LiPr2OsO6 [P21/c] / ML-r2SCANh (remark: without LO-TO splitting) / highest zone-center phonon frequency: 722 cm-1
Ga₅Y₉Ca₃Te₁₂Se₇ [#65] / ML-r2SCAN+rVV10 (remark: without LO-TO splitting) / highest zone-center phonon frequency: 246 cm-1
GaInSc₁₄N₁₆ [#216] / ML-r2SCAN+rVV10 (remark: without LO-TO splitting) / highest zone-center phonon frequency: 679 cm-1
Ca7YCo2O12 [R3] / ML-PBEsol+U (remark: without LO-TO splitting) / highest zone-center phonon frequency: 590 cm-1
Ni₃ZnO₈ [#166] / ML-r2SCAN+rVV10 (remark: without LO-TO splitting) / highest zone-center phonon frequency: 713 cm-1
Bi₂HgSn₂Al₄O₁₂ [#2] / ML-r²SCAN (remark: without LO-TO splitting) / highest zone-center phonon frequency: 904 cm-1
V₃CrMg₂O₁₁ [#2] / ML-r2SCAN+U (remark: without LO-TO splitting) / highest zone-center phonon frequency: 965 cm-1
C2WO4 [C2/c] / ML-r2SCAN+rVV10 (remark: without LO-TO splitting) / highest zone-center phonon frequency: 1685 cm-1